ML-r2SCAN predicts that SrPd2Au (R-3m) has a DOS at the Fermi level of 0.330 per eV per atom.

ML-r2SCAN gives HfRe2 (P63/mmc) a C_abs/V of a small sphere in water (700–1350 nm) of 3.30 μm²/μm³.